Surrogate-model predictions for known or invented materials

[ML-r2SCAN] Sr₃Mn on top of amorphous ZrO₂ (remark: a learned potential made the glass; this method failed a lab check): effective work function = 3.55 eV